Estimated by a model fitted to DFT

bixbyite yttrium sesquioxide (space group Ia-3), Y-vacancy-assisted migration of Y-site Cd, 4- charge state by ML-estimated DFT (r2SCAN) -> migration barrier 2.38 eV
zinc-blende ZnSe (space group F-43m), Be_{i} migration, 2+ charge state by ML-predicted DFT (r2SCAN) -> migration barrier 0.65 eV